Surrogate-model predictions

According to ML-estimated HSE06, a pair made of N-site Cl and Al-site K (ClN–KAl) in 2H-AlN (remark: shallow levels aren't counted) has a (+1/0) charge transition level above the VBM of 1.12 eV.